Estimated by a model fitted to DFT

We ran ML-predicted HSE06 hybrid DFT on an As–Hf defect pair (As_Zn–Hf_Zn) in ZnO and found that its binding energy Eb for (As_Zn–Hf_Zn)^•••• formed from As_Zn^•• + Hf_Zn^•• (positive = bound) is -1.59 eV. When a Na–Se defect pair (Na_B–Se_N) in c-BN is calculated with surrogate HSE06 hybrid DFT, the binding energy Eb for (Na_B–Se_N)^• formed from Na_B^× + Se_N^• (positive = bound) is 1.82 eV. We ran surrogate HSE06 hybrid DFT on Sn on Ga's site next to interstitial Ga in β-Ga2O3 (C2/m) and found that its binding energy Eb for Fermi level at the host's own trapped hole's level (positive = bound) is -1.18 eV. We ran surrogate HSE06 hybrid DFT on a Cr–Cu defect pair (Cr_i–Cu_i) in sapphire (Al2O3) and found that its binding energy Eb for (Cr_i–Cu_i)^••••• formed from Cr_i^••• + Cu_i^•• (positive = bound) is -1.51 eV. When Nb on Hf's site next to interstitial C in monoclinic HfO2 (P21/c) is calculated with ML-estimated HSE06 hybrid DFT, the binding energy Eb for (Nb_Hf–C_i)′′′ formed from Nb_Hf′ + C_i′′ (positive = bound) is 0.23 eV. We ran estimated HSE06 hybrid DFT on a B–Zn defect pair (B_Zr–Zn_Zr) in monoclinic ordered Hf0.5Zr0.5O2 (Pc, monoclinic) (ordered alloy) and found that its binding energy Eb for (B_Zr–Zn_Zr)^•• formed from B_Zr^• + Zn_Zr^• (positive = bound) is 1.25 eV. We ran ML-estimated HSE06 hybrid DFT on an As–B defect pair (As_C–B_C) in 4H-SiC (P6_3mc, hexagonal) and found that its binding energy Eb for neutral defects (positive = bound) is 3.07 eV. We ran estimated HSE06 hybrid DFT on an Y–Y defect pair (Y_Sc–Y_Sc) in cubic Sc2O3 (Ia-3, cubic) and found that its binding energy Eb for (Y_Sc–Y_Sc)′′ formed from Y_Sc′′ + Y_Sc^× (positive = bound) is 0.27 eV. When a C–N defect pair (C_i–N_i) in Ge is calculated with ML-estimated HSE06 hybrid DFT, the binding energy Eb for (C_i–N_i)^× formed from C_i^× + N_i^× (positive = bound) is 2.52 eV. When a complex of C replacing Si and vanadium at an interstitial site in zincblende Si0.5Ge0.5 (ordered alloy) is calculated with ML-predicted HSE06 hybrid DFT, the binding energy Eb for (C_Si–vanadium_i)^× formed from C_Si^× + vanadium_i^× (positive = bound) is 0.45 eV. We ran ML-estimated HSE06 hybrid DFT on a Be–Ti defect pair (Be_In–Ti_In) in bixbyite In2O3 and found that its binding energy Eb for neutral defects (positive = bound) is 1.94 eV. When a C–Cl defect pair (C_N–Cl_N) in GaN is calculated with ML-estimated HSE06 hybrid DFT, the binding energy Eb for Fermi energy at the valence band edge (positive = bound) is -0.12 eV. We ran ML-estimated HSE06 hybrid DFT on an Al–Ca defect pair (Al_In–Ca_In) in monoclinic InGaZnO4 (P2/m, monoclinic) (ordered alloy) and found that its binding energy Eb for (Al_In–Ca_In)′ formed from Al_In^× + Ca_In′ (positive = bound) is 0.08 eV. When a Nb–Nb defect pair (Nb_Ge–Nb_Ge) in tetragonal GeO2 is calculated with ML-estimated HSE06 hybrid DFT, the binding energy Eb for (Nb_Ge–Nb_Ge)^•• formed from Nb_Ge^• + Nb_Ge^• (positive = bound) is -0.15 eV. When a Be–F defect pair (Be_Si–F_O) in α-quartz SiO2 (P3_221, trigonal) is calculated with ML-predicted HSE06 hybrid DFT, the binding energy Eb for Fermi energy at mid-gap (positive = bound) is 4.44 eV. We ran estimated HSE06 hybrid DFT on a Cl–Si defect pair (Cl_Se–Si_Se) in 2H-WSe2 and found that its binding energy Eb for (Cl_Se–Si_Se)′ formed from Cl_Se^• + Si_Se′′ (positive = bound) is 1.05 eV. We ran estimated HSE06 hybrid DFT on a Cr–N defect pair (Cr_i–N_i) in GaSb and found that its binding energy Eb for neutral defects (positive = bound) is 1.4 eV. We ran ML-predicted HSE06 hybrid DFT on a C–Co defect pair (C_i–Co_i) in Si and found that its binding energy Eb for (C_i–Co_i)′ formed from C_i′ + Co_i^× (positive = bound) is 1.7 eV. When Se on N's site next to Ta on Al's site in wurtzite AlN (P63mc) is calculated with surrogate HSE06 hybrid DFT, the binding energy Eb for (Se_N–Ta_Al)^• formed from Se_N^• + Ta_Al^× (positive = bound) is 0.72 eV. When a C–Cr defect pair (C_S–Cr_i) in molybdenite (MoS2) (P6_3/mmc, hexagonal) is calculated with ML-estimated HSE06 hybrid DFT, the binding energy Eb for (C_S–Cr_i)^• formed from C_S′ + Cr_i^•• (positive = bound) is 1.84 eV. When a Sc–vacancy defect pair (Sc_Ti–Va_O) in rutile TiO2 is calculated with surrogate HSE06 hybrid DFT, the binding energy Eb for (Sc_Ti–Va_O)^•• formed from Sc_Ti^× + Va_O^•• (positive = bound) is 0.06 eV. When a Cl–N defect pair (Cl_S–N_S) in zincblende ZnS is calculated with estimated HSE06 hybrid DFT, the binding energy Eb for neutral defects (positive = bound) is 3.64 eV. We ran surrogate HSE06 hybrid DFT on Li on Zn's site next to Ti on Zn's site in zinc-blende ZnSe (F-43m) and found that its binding energy Eb for (Li_Zn–Ti_Zn)′ formed from Li_Zn′ + Ti_Zn^× (positive = bound) is 0.03 eV. We ran estimated HSE06 hybrid DFT on a F–Ta defect pair (F_N–Ta_Si) in orthorhombic Si2N2O (Cmc2_1, orthorhombic) and found that its binding energy Eb for neutral defects (positive = bound) is 1.43 eV. When a Sn–F defect pair (Sn_Zr–F_i) in monoclinic ZrO2 (P2_1/c, monoclinic) is calculated with ML-estimated HSE06 hybrid DFT, the binding energy Eb for neutral defects (positive = bound) is 0.06 eV. We ran ML-estimated HSE06 hybrid DFT on a Hf–F defect pair (Hf_Sr–F_i) in tetragonal SrTiO3 and found that its binding energy Eb for (Hf_Sr–F_i)^•• formed from Hf_Sr^•• + F_i^× (positive = bound) is 0.11 eV. We ran estimated HSE06 hybrid DFT on Cu on Si's site next to Sb on Zr's site in ZrSiO4 (I41/amd) and found that its binding energy Eb for (Cu_Si–Sb_Zr)′′ formed from Cu_Si′′′ + Sb_Zr^• (positive = bound) is 1.47 eV. We ran surrogate HSE06 hybrid DFT on a Li–Se defect pair (Li_Ga–Se_P) in GaP and found that its binding energy Eb for neutral defects (positive = bound) is 3.03 eV. We ran ML-predicted HSE06 hybrid DFT on Mg on In's site next to a vacancy of In in CuAu-I ordered InGaAs2 (P-4m2) (an ordered alloy) and found that its binding energy Eb for Fermi energy at the conduction band edge (positive = bound) is -0.3 eV. We ran ML-estimated HSE06 hybrid DFT on a Cl–Ti defect pair (Cl_S–Ti_W) in tungstenite (WS2) (P6_3/mmc, hexagonal) and found that its binding energy Eb for (Cl_S–Ti_W)′ formed from Cl_S^• + Ti_W′′ (positive = bound) is 1.55 eV. When an In–F defect pair (In_Ga–F_i) in GaAs is calculated with ML-predicted HSE06 hybrid DFT, the binding energy Eb for neutral defects (positive = bound) is 0.01 eV.